Estimates for ideal, clean interfaces

1. tetragonal BaTe2(112) deposited on rhombohedral CdCN2(01-12): ML-r²SCAN+rVV10 work per unit area to separate the interface into two free surfaces 0.62 J/m^2
2. Im-3m Nb(110) on Pmmn Cu3Sn(001): ML-r²SCAN+rVV10 work per unit area to separate the interface into two free surfaces 3.1 J/m^2
3. tetragonal Ta2Ni(211) deposited on hexagonal Hf2S(0001): ML-r²SCAN+rVV10 work per unit area to separate the interface into two free surfaces 4.28 J/m^2
4. hexagonal NiAs(10-11) deposited on hexagonal NbN(10-10): ML-r²SCAN+rVV10 work per unit area to separate the interface into two free surfaces 1.8 J/m^2
5. tetragonal Ta3B2(110) deposited on ε-GaSe(0001): ML-r²SCAN+rVV10 (remark: this method failed a lab check: work of separation) work per unit area to separate the interface into two free surfaces 1.37 J/m^2
6. cubic Nb3Sn(111) deposited on bcc Li(111): ML-r²SCAN+rVV10 work per unit area to separate the interface into two free surfaces 1.96 J/m^2
7. rhombohedral PdCoO2(01-12) deposited on cubic Laves phase YNi2(110): ML-r²SCAN+rVV10 work per unit area to separate the interface into two free surfaces 3.11 J/m^2
8. orthorhombic BaTiO3(100) deposited on spinel Co3O4(100): ML-r²SCAN+rVV10 work per unit area to separate the interface into two free surfaces 2.38 J/m^2
9. Be(0001) on top of X2 oxyorthosilicate-structured Y2SiO5(001): ML-r²SCAN+rVV10 (remark: this method failed a lab check: a work of adhesion's change between two substrates) reversible work per unit area to separate the interface into two free surfaces 1.09 J/m^2
10. tetragonal Ti2N(111) deposited on cubic RbCl(100): ML-r²SCAN+rVV10 (remark: this method failed a lab check: work of separation) work per unit area to separate the interface into two free surfaces 0.56 J/m^2
11. cubic CdTe(110) deposited on tetragonal ZnF2(100): ML-r²SCAN+rVV10 work per unit area to separate the interface into two free surfaces 0.47 J/m^2
12. hexagonal Re(0001) deposited on α-Ta(110): ML-r²SCAN+rVV10 work per unit area to separate the interface into two free surfaces 5.6 J/m^2
13. cubic FeNi3(110) deposited on orthorhombic Sb2Se3(100): ML-r²SCAN+rVV10 (remark: this method failed a lab check: work of separation) work per unit area to separate the interface into two free surfaces 2.21 J/m^2
14. tetragonal FePd(001) deposited on hexagonal TaB2(10-11): ML-r²SCAN+rVV10 work per unit area to separate the interface into two free surfaces 3.8 J/m^2
15. hexagonal Dy(10-10) deposited on cubic RuAl(110): ML-r²SCAN+rVV10 work per unit area to separate the interface into two free surfaces 3.39 J/m^2
16. α-Pt2Si(100) deposited on hexagonal Tm(10-11): ML-r²SCAN+rVV10 work per unit area to separate the interface into two free surfaces 4.26 J/m^2